{"compound": "Pm-3m SrHg(110) on Fm-3m Au(100), fit 4", "method": "ML-r2SCAN+rVV10", "remark": "this method failed a lab check", "W_sep [J/m2]": 2.22}
{"compound": "K3Au8Pd3", "space_group": "Immm, No. 71", "method": "ML-r2SCAN+rVV10", "predicted energy gap [eV]": 0.00}
{"compound": "Ga2HfI6", "space_group": "Pnma, No. 62", "method": "ML-r2SCAN+rVV10", "bulk elastic modulus [GPa]": 13.5}
{"compound": "InAuS2", "space_group": "Pmn2_1, No. 31", "method": "ML-HSE06 hybrid DFT", "high-frequency dielectric constant ε∞": 6.70}
{"compound": "(131) Nb6C5 surface", "space_group": "C2/m, No. 12", "method": "ML-r2SCAN meta-GGA", "OH adsorption energy (r2SCAN) [eV]": -1.08}
{"compound": "Cd2ZnSe3", "space_group": "P2_12_12_1, No. 19", "method": "ML-r2SCAN+rVV10", "lattice contribution to the thermal conductivity at 300 K (directional average, single isotope per element, r2SCAN + BTE) [W/(m K)]": 3.4}
{"compound": "Sr2BeTe3", "space_group": "Cc", "method": "ML-r2SCAN+rVV10", "lattice contribution to the thermal conductivity at 300 K (directional average, single isotope per element, r2SCAN + BTE) [W/(m K)]": 0.90}
{"compound": "amorphous Si4As9Se53Te34", "method": "ML-r2SCAN+D3", "remark": "a learned potential made the glass", "predicted gap without tail states [eV]": 1.21}
{"compound": "Sr3PbSe4", "space_group": "Cmmm, No. 65", "system": "lead-on-selenium antisite (Pb_Se), growth conditions most conducive to defect formation", "method": "ML-r2SCAN+rVV10 with HSE06 band edges", "remark": "further charges may be stable", "defect formation energy with EF halfway between the VBM and CBM [eV]": 2.89}
{"compound": "amorphous Zr0.8Be0.2O1.8 on GaN", "method": "ML-r2SCAN with hybrid band edges", "remark": "a learned potential made the glass; this method failed a lab check", "conduction band offset (Zr0.8Be0.2O1.8 relative to GaN) [eV]": 1.46}
{"compound": "Pnnm FeSe2(101) on top of Imma Zn2SnO4(001) [spinel (100)]", "method": "ML-r2SCAN+rVV10 with HSE06 band edges", "VBO (FeSe2 − Zn2SnO4) [eV]": 1.38}
{"compound": "MoN on GaN(000-1)", "method": "ML-r2SCAN meta-GGA", "interface energy [J/m2]": -2.00}